# Estimates from a network trained on simulations for known or invented materials

Compound & Symmetry & Functional & Result \\
\hline
Mn3Pd12Be & #123 & ML-r2SCAN meta-GGA & plasma frequency 4.56 eV \\
ZnCu7AgPt5 & #1 & ML-r2SCAN meta-GGA & plasma frequency 5.04 eV \\
YCu3Re4O12 & #204 & ML-r²SCAN+U & plasma frequency 1.86 eV \\
Ba4PtGe & #182 & ML-r²SCAN+rVV10 & plasma frequency 1.46 eV \\
Pt6GaSi & P-1 & ML-r2SCAN meta-GGA & plasma frequency 3.70 eV \\
FeNi18Sb4W & #123 & ML-r2SCAN meta-GGA & plasma frequency 2.68 eV \\
SrTbMn2O6 & Cmmm & ML-r²SCAN+U & plasma frequency 3.26 eV \\
CaMgCuGe2 & #119 & ML-r2SCAN meta-GGA & plasma frequency 4.48 eV \\
BaLa4Rh & #15 & ML-r2SCAN meta-GGA & plasma frequency 1.80 eV \\
Rh4Sn3P & #6 & ML-r2SCAN meta-GGA & plasma frequency 3.75 eV \\
Ti2VAuC & P4/mmm & ML-r2SCAN meta-GGA & plasma frequency 2.42 eV \\
YZr2Zn9 & R-3m & ML-r2SCAN meta-GGA & plasma frequency 3.72 eV \\
Ta2Ni3Ge & R-3m & ML-r2SCAN meta-GGA & plasma frequency 3.57 eV \\
Sc3V3Co8Ru3Pt2Rh5 & P4mm & ML-r2SCAN meta-GGA & plasma frequency 3.18 eV \\
In4Ga4Sn & #139 & ML-r2SCAN meta-GGA & plasma frequency 8.78 eV \\
molybdenum mononitride & #186 & ML-r2SCAN meta-GGA & plasma frequency 3.25 eV \\
La9Ni7Pd2Pb & #221 & ML-r2SCAN meta-GGA & Drude plasma frequency calculated with r2SCAN 3.64 eV \\
Ba2In2SnBi4 & #12 & ML-r2SCAN meta-GGA & plasma frequency 3.63 eV \\
HfPtCu & Cmmm & ML-r2SCAN meta-GGA & plasma frequency 4.64 eV \\
Fe3Ir & #71 & ML-r2SCAN meta-GGA & plasma frequency 5.14 eV \\
LaTi2Ga3Pt33 & #187 & ML-r2SCAN meta-GGA & plasma frequency 3.23 eV \\
Ca6NbO8 & #225 & ML-r2SCAN meta-GGA & plasma frequency 1.38 eV \\
Ho3Si2Te & #71 & ML-r2SCAN meta-GGA & Drude plasma frequency calculated with r2SCAN 3.36 eV \\
GeNiAl4 & #12 & ML-r2SCAN meta-GGA & plasma frequency 5.73 eV \\
Sc5SeS4 & Cm & ML-r²SCAN, from the Fermi surface & mean plasma frequency 3.95 eV \\
Ca7LaSi8Ag16Pd8 & #44 & ML-r2SCAN meta-GGA & plasma frequency 3.20 eV \\
Ba3Ga8Co4Sb13 & P-6 & ML-r2SCAN meta-GGA & plasma frequency 1.48 eV \\
Ho5Cu2Sb & #140 & ML-r2SCAN meta-GGA & plasma frequency 2.14 eV \\
LaRhK2 & #11 & ML-r2SCAN meta-GGA & plasma frequency 1.95 eV \\
Zn4GaAl7 & P3m1 & ML-r2SCAN meta-GGA & plasma frequency 9.52 eV \\
Y8AlGa3P2N6 & #11 & ML-r2SCAN meta-GGA & plasma frequency 2.73 eV \\
Mn2GeZn & #123 & ML-r2SCAN meta-GGA & plasma frequency 3.63 eV \\